Estimated by a model fitted to DFT

ML-predicted r2SCAN+rVV10 predicts that P-3m1 Zr5Te6(10-11) covered by I-43d Y2C3(110) has an ideal work of separation of 1.41 J m⁻².
ML-predicted r2SCAN+rVV10 predicts that P4/mmm MnGa(001) covered by P4/mmm FePt(001) has an ideal work of separation of 5.63 J m⁻².
ML-predicted r2SCAN+rVV10 gives I4_1/amd TiO2(112) covered by Fm-3m PtIn2(111) (remark: this method failed a lab check: work of separation) an ideal work of separation of 0.62 J m⁻².
ML-predicted r2SCAN+rVV10 gives P-4m2 InGaSb2(001) [zincblende (100)] covered by Fm-3m LaS(100) (remark: this method failed a lab check: work of separation) an ideal work of separation of 1.28 J m⁻².